Learned estimates of DFT results for materials that may not exist

ML-r2SCAN run on ZrNi₄Ca (F4̄3m, cubic), single Ca ↔ Zr site swap, charge: 0 finished: energy to exchange two nearby atoms = 0.3 eV
ML-r2SCAN+rVV10 with HSE06 band edges run on HgIn4As4Se (R3m), Dy on Hg's site (remark: further charges may be stable; 4f levels left out) finished: transition level above valence band (+1/0) = 0.3 eV
ML-r2SCAN+rVV10 run on Ba₂C₃O₈ (P2₁/c, monoclinic) finished: shear modulus = 20 GPa
ML-r2SCAN+rVV10 run on Ge(110) (Fd3̄m) on a WSe₂(0001) (P6₃/mmc) substrate (remark: this method failed a lab check) finished: work of separation = 0.3 J/m²
ML-r2SCAN+rVV10 run on C₁₁H₁₁P₃O₂S (P1̄, triclinic) finished: mean electron mass = 5 electron masses
ML-r2SCAN+rVV10 with HSE06 band edges run on SeTl₂ (C2/c, monoclinic), Hᵢ defect, under the most favorable growth conditions for the defect (remark: further charges may be stable) finished: formation energy with Fermi level in mid gap = 1.3 eV
ML-r2SCAN run on PbGa2O4 (Ama2) finished: static permittivity = 18
ML-r2SCAN run on TiTa₂Si₂ (P4/mbm, tetragonal) finished: bulk modulus = 203 GPa
ML-r2SCAN run on Y₂NiCr₂ (Immm, orthorhombic) finished: plasma frequency = 2.2 eV
ML-r2SCAN run on Ta₈Se₁₅ (011) (P1̄, triclinic) finished: work function = 5.1 eV
ML-r2SCAN+rVV10 run on amorphous silicon calcium aluminum oxynitride (Ca/(Si+Ca+Al) = 0.26, Al/(Si+Ca+Al) = 0.15, N/(N+O) = 0.44) (remark: a learned potential made the glass) finished: formation energy = -2.3 eV/atom
ML-r2SCAN+rVV10 run on Y₂SiO₅(001) (X2 oxyorthosilicate type) with a Ni(111) overlayer (remark: this method failed a lab check) finished: work of separation = 1.2 J/m²
ML-r2SCAN+U run on Au₂W₃O₁₂ (R3̄c, rhombohedral) finished: predicted band gap = 1.9 eV
ML-r2SCAN with HSE06's shift run on amorphous Si₀.₄Al₀.₃₄Hf₀.₂₆O₁.₈₃ (remark: a learned potential made the glass; this method failed a lab check) finished: predicted Tauc gap = 6.1 eV
ML-r2SCAN+rVV10 with HSE06 band edges run on AgCd₂BS₄ (I4̄2m, tetragonal), Ag(Cd) defect, under the most favorable growth conditions for the defect (remark: further charges may be stable) finished: formation energy with Fermi level in mid gap = 0.0 eV
ML-r2SCAN, quasi-harmonic to first order run on Mg₃GeO₅ (P6₃mc, hexagonal) finished: mean linear thermal expansion at 300 K by r2SCAN = 9 10⁻⁶/K